Surrogate-model predictions for possibly hypothetical materials:

Bi3 K2 Na6 Rb1 in P-3m1 by ML-r²SCAN+rVV10 -> bulk modulus 16.0 GPa
C1 Mg1 Ti2 Zr1 in P4/mmm by ML-r2SCAN -> bulk modulus 129 GPa
P1 S4 in I4/mmm by ML-r²SCAN+rVV10 -> bulk modulus 15.6 GPa
Ge4 Pt3 Rh1 in Pm by ML-r2SCAN -> bulk modulus 167 GPa
Au1 Ge2 Si1 Sr2 in Fmmm by ML-r2SCAN -> bulk modulus 63 GPa
Al1 Cd1 Se4 Y1 in P2/c by ML-r²SCAN+rVV10 -> bulk modulus 47.6 GPa
Na3 Nb1 Se2 Te2 in P-1 by ML-r²SCAN+rVV10 -> bulk modulus 18.7 GPa
Mo1 O9 Sc2 Sr3 in P-1 by ML-r2SCAN -> bulk modulus 150 GPa
Ag1 F6 Mg1 Tl1 in P42nm by ML-r2SCAN -> bulk modulus 72 GPa
RuZn5 in Cmmm by ML-r2SCAN -> bulk modulus 131 GPa
In3Pt4Al in P4/mmm by ML-r2SCAN -> bulk modulus 160 GPa
F1 Li1 in P63/mmc by ML-r²SCAN+rVV10 -> bulk modulus 77 GPa
Hf6In3Sb4Te2As in P4/mmm by ML-r2SCAN -> bulk modulus 75 GPa
Cd2 Hg1 Mg1 Te4 in P-1 by ML-r²SCAN+rVV10 -> bulk modulus 39.5 GPa
Na3LiB12Se20 in Pna21 by ML-r²SCAN+rVV10 -> bulk modulus 28.2 GPa
Ba3AsI3 in I4132 by ML-r²SCAN+rVV10 -> bulk modulus 19.4 GPa
Ir3 Mn3 Rh5 Y6 in P-6 by ML-r2SCAN -> bulk modulus 127 GPa
MgAl3PTe4 in P1 by ML-r2SCAN -> bulk modulus 37.5 GPa
Ag4 Ca3 Si2 in C2/m by ML-r2SCAN -> bulk modulus 57 GPa
K3Nb8O21 in P63/mcm by ML-r2SCAN -> bulk modulus 139 GPa
ScNiMgGe in F-43m by ML-r2SCAN -> bulk modulus 99 GPa
Ru1 Sc1 Sn4 in I4/mcm by ML-PBEsol -> bulk modulus 96 GPa
S5 Sb1 Sn1 Sr2 in Cmc21 by ML-r²SCAN+rVV10 -> bulk modulus 44.3 GPa
Mn1 O6 Sr1 W1 in F-43m by ML-r²SCAN+U -> bulk modulus 168 GPa